Surrogate-model predictions

ferroelectric orthorhombic HfO2, Ti_Hf-K_i complex | estimated HSE06 (remark: shallow levels aren't counted) | thermodynamic +2/+1 level above the valence band 0.48 eV